Machine-learning estimates, not calculations

When I41/amd TiO2(112) on P63mc MgTe(11-20) is calculated with surrogate r2SCAN+rVV10, the work of separation is 0.8 J/m².

We ran surrogate r2SCAN+rVV10 on Fm-3m Pt(111) on Im-3m Na(100) and found that its work of separation is 2.1 J/m².

When cubic HfB12(110) with a C15 ZrW2(110) overlayer is calculated with surrogate r2SCAN+rVV10, the work of separation is 6.9 J/m².

When Nb(110)/Ni2Si(100) is calculated with surrogate r2SCAN+rVV10 (remark: this method has passed no lab check, and failed one on pairs that react), the work of separation is 4.1 J/m².